Estimates, from a fitted model

Columns: ML-estimated Debye temperature [K]; ML-estimated formation enthalpy [eV atom⁻¹]
Mo5P2.65B0.35: 464, -0.49
InSb0.2P0.8: 269, -0.29
Gd2La0.2Bi0.8O2: 249, -2.89
Ag3K3Sb2: 166, -0.33
TaNi0.1Pb0.9Se2: 150, -0.76
SnPt2V: 186, -0.47
EuFe2Ge2 (I4/mmm): 292, -0.43
SrGeP: 301, -0.80
orthorhombic ZrCuRbAs3 (Pnma, no. 62): 223, -0.68
hexagonal Cu2Ho6V (P-62m, no. 189): 180, -0.12
SnBMo (Cmcm): 411, -0.22
Pd2Sn2NiGa: 257, -0.51
HoAl2Cu5: 355, -0.34
IrIn1.2Sb0.8: 226, -0.29
IrTmGe: 291, -0.99
ZrAs1.34P0.06Se0.5: 355, -1.12
Nd2.3Ni2Sn0.7: 206, -0.47
Pd2Ga3Eu: 268, -0.76
Al5BaAs3: 309, -0.58
PrAs2: 280, -1.13
PrGd13: 173, -0.09
Re0.95Ru0.05O2: 502, -1.53
Rh6Mo6C: 439, -0.19
Mo2H14N8O: 340, -0.28